Crystal & Space group & Case & Method & Remark & Result \\
\hline
Pmmn RuB2(110) on I-42m Cu2HgGeS4(110) & - & - & ML-r2SCAN+rVV10 with HSE06 band edges & this method failed a lab check & electron Schottky barrier 0.23 eV \\
Co3Pt2Zn2 & Cmmm & (061) surface & ML-DFT-r2SCAN & - & work function Φ 4.83 eV \\
In0.625Ga0.375As0.4375P0.5625/Al0.1875Ga0.8125As0.25P0.75 on InP(001) & - & - & ML-HSE06 + spin-orbit coupling & this method failed a lab check & CBO (second layer relative to the first layer) 0.25 eV \\
GaSb/In0.4375Al0.5625P0.1875Sb0.8125 on AlAs(001) & - & - & ML-HSE06 + spin-orbit coupling & this method failed a lab check & CBO (second layer relative to the first layer) -0.20 eV \\